LaYPt₄Zn₂ (space group R-3m, no. 166) by ML-r2SCAN → bulk modulus B 113 GPa
LaMg5InPN7 (space group P-1) by ML-r²SCAN+rVV10 → bulk modulus B 132 GPa
YScGaBiSe₃S₃ (space group Cc, no. 9) by ML-r²SCAN+rVV10 → bulk modulus B 44 GPa
Ca₅Si₃F (space group I4/mcm, no. 140) by ML-r2SCAN → bulk modulus B 49 GPa